| crystal | symmetry | theory | formation energy [eV per atom] |
|---|---|---|---|
| Zn2CaF6 | P4/nmm | ML-r2SCAN+U | -3.14 |